# Approximate values from a learned model for known or invented materials

| crystal | symmetry | method | result |
|---|---|---|---|
| Cu2ZnIn2S5 | C2221 | ML-r²SCAN | ion-clamped dielectric constant (r²SCAN) 7.95 |
| tetragonal Rb3AuCl2 | No. 139 | ML-r²SCAN | ion-clamped dielectric constant (r²SCAN) 2.81 |
| monoclinic sodium orthoniobate | No. 12 | ML-r²SCAN | optical permittivity ε_opt 3.29 |
| rhombohedral BaMg(TiO3)2 | No. 167 | ML-HSE06 | optical permittivity ε_opt 3.97 |
| CdZnI4 | P-43n | ML-r²SCAN | optical permittivity ε_opt 3.97 |
| monoclinic Ca2GaAsO6 | No. 12 | ML-PBEsol+U | optical permittivity ε_opt 4.37 |
| triclinic MgCrSF5 | No. 1 | ML-r²SCAN+U and HSE06 | optical permittivity ε_opt 2.45 |
| monoclinic scandium metaphosphate | No. 9 | ML-r²SCAN | ion-clamped dielectric constant (r²SCAN) 2.58 |
| tetragonal AgLaF4 | No. 123 | ML-r²SCAN | optical permittivity ε_opt 2.67 |
| cubic molybdenum dinitride | No. 227 | ML-r²SCAN | optical permittivity ε_opt 11.9 |
| monoclinic Ni(H2PO4)2·2H2O | No. 14 | ML-r²SCAN+U+rVV10 and HSE06 | optical permittivity ε_opt 2.44 |
| orthorhombic Ba3CaRu2O9 | No. 20 | ML-HSE06 | optical permittivity ε_opt 4.86 |
| Ca2As6O11 | P1 | ML-r²SCAN | optical permittivity ε_opt 3.62 |
| tetragonal MnGeMo2F12 | No. 107 | ML-HSE06 | optical permittivity ε_opt 2.28 |
| rhombohedral Ag2OsCl6 | No. 148 | ML-r²SCAN | ion-clamped dielectric constant (r²SCAN) 5.55 |
| monoclinic Sr2Ca4MoWO12 | No. 4 | ML-HSE06 | optical permittivity ε_opt 3.84 |
| monoclinic Cs5Rb5Si2As6 | No. 4 | ML-r²SCAN and r²SCAN+rVV10 | optical permittivity ε_opt 5.61 |
| triclinic zinc metatitanate | No. 2 | ML-r²SCAN | optical permittivity ε_opt 4.16 |
| orthorhombic BaInCuSe3 | No. 62 | ML-HSE06 | optical permittivity ε_opt 7.22 |
| rhombohedral YScCr2O6 | No. 146 | ML-HSE06 | optical permittivity ε_opt 4.54 |
| Bi2MoO6 | P42/mnm | ML-r²SCAN | optical permittivity ε_opt 8.4 |
| monoclinic Ba2CaMgSc2F14 | No. 15 | ML-HSE06 | optical permittivity ε_opt 2.28 |
| orthorhombic Sr4TiTaO8 | No. 65 | ML-HSE06 | optical permittivity ε_opt 4.00 |
| orthorhombic Bi3NbO7 | No. 63 | ML-HSE06 | optical permittivity ε_opt 6.24 |